Learned estimates of DFT results for real and hypothetical materials (not calculations).

| formula | symmetry | theory | result |
|---|---|---|---|
| Y2KCsFr4F12 | P3121 | ML-r2SCAN | energy of formation -3.55 eV per atom |
| Al2Sn4Y | I4/mmm | ML-r2SCAN | resistivity at 300 K 26.2 μΩ cm |